# A fitted model's guesses for materials that may not exist (not first-principles results)

Q: What does ML-r2SCAN with HSE06 band edges give for As incorporated on the Mg sublattice (As$_\text{Mg}$) in MgMoO$_4$ [C2/m] (growth conditions giving the lowest defect formation energy) (remark: further charges may be stable)?
A: The E$_{form}$ (E$_F$ at midgap) is 0.62 eV.

Q: What does an ML model of the study of a defect (r2SCAN+rVV10, against HSE06's band edges) give for interstitial As (As$_\text{i}$) in HgS [P3$_2$21] (remark: further charges may be stable)?
A: The defect formation energy at mid-gap under the most favorable growth conditions is 1.80 eV.